# Predictions of a model fitted to DFT for known or invented materials (not simulated directly)

When monolayer SnSe on NbN(100) is calculated with ML-r²SCAN+rVV10, the unrelaxed W_sep is 1.52 J/m².

When a Nb (110) contact to single-layer MoSe₂ is calculated with ML-r²SCAN+rVV10, the unrelaxed W_sep is 1.70 J/m².

We ran ML-r²SCAN+rVV10 on monolayer PbI2 on PtTe2 and found that its unrelaxed W_sep is 0.19 J/m².

We ran ML-r²SCAN+rVV10 on a Ti (101̄1) contact to single-layer GeSe and found that its unrelaxed W_sep is 5.01 J/m².

When a Cr (100) contact to single-layer WS₂ is calculated with ML-r²SCAN+rVV10, the unrelaxed W_sep is 2.28 J/m².

When monolayer MoS2 on NiTe2 is calculated with ML-r²SCAN+rVV10, the unrelaxed W_sep is 0.30 J/m².

When monolayer BiOCl on Cr(110) is calculated with ML-r²SCAN+rVV10, the unrelaxed W_sep is 1.52 J/m².

We ran ML-r²SCAN+rVV10 on monolayer GeS on Sn(101) and found that its unrelaxed W_sep is 0.46 J/m².

When a Tl (0001) contact to single-layer MoSe₂ is calculated with ML-r²SCAN+rVV10, the unrelaxed W_sep is 0.48 J/m².

When a PdBi₂ contact to single-layer phosphorene is calculated with ML-r²SCAN+rVV10, the unrelaxed W_sep is 0.42 J/m².

We ran ML-r²SCAN+rVV10 on a Sn (100) contact to single-layer MoSi₂N₄ and found that its unrelaxed W_sep is 0.32 J/m².

We ran ML-r²SCAN+rVV10 on a TiTe₂ contact to single-layer α-In₂Se₃ (tetrahedral In down) and found that its unrelaxed W_sep is 0.24 J/m².

We ran ML-r²SCAN+rVV10 on a Bi (0001) contact to single-layer GaSe and found that its unrelaxed W_sep is 0.23 J/m².

We ran ML-r²SCAN+rVV10 on a Ti₂CCl₂ contact to single-layer h-BN and found that its unrelaxed W_sep is 0.26 J/m².

When a Nb (100) contact to single-layer BiOBr is calculated with ML-r²SCAN+rVV10, the unrelaxed W_sep is 0.91 J/m².

When a VSe₂ contact to single-layer MoSSe (Se side down) is calculated with ML-r²SCAN+rVV10, the unrelaxed W_sep is 0.32 J/m².